Estimates, from a fitted model

ML-estimated elastic constant C44 [GPa]
Sm4Sn3S12 is 40.3
Y<sub>2</sub>SeS<sub>2</sub> [P-3m1, no. 164] is 36.4
Al0.7Tl0.3 is 13.0
I<sub>4</sub>Mn is 6.9
potassium iron arsenide (K<sub>0.66</sub>Fe<sub>2.64</sub>As) is 26.3
iridium tin oxide (Ir<sub>0.4</sub>Sn<sub>0.6</sub>O<sub>2</sub>) [P4<sub>2</sub>/mnm, no. 136] is 96
titanium hafnium carbide (Ti<sub>0.96</sub>Hf<sub>0.04</sub>C<sub>0.91</sub>) is 176
CrCl6 is 4.89
potassium thiogallate (KGaS<sub>2</sub>) is 14.9
mercury(I) hydride (HgH) is 8.6
intermetallic Re<sub>0.94</sub>Fe<sub>0.06</sub> is 173
Zn0.74Fe0.162Mn0.018Mg0.08Al1.99O4 is 143
terbium zirconium selenide (Tb<sub>2</sub>Zr<sub>2</sub>Se<sub>7</sub>) is 33.7
F<sub>6</sub>NdRb<sub>3</sub> is 11.5
potassium ruthenium bromide (K<sub>3</sub>Ru<sub>2</sub>Br<sub>9</sub>) is 6.7
intermetallic Al<sub>0.8</sub>Ni<sub>0.2528</sub>Co<sub>6.0672</sub>W<sub>0.88</sub> is 150